At the ML-r2SCAN+rVV10 level, PdIrTe6 (#148) shows a compression modulus of 68 GPa.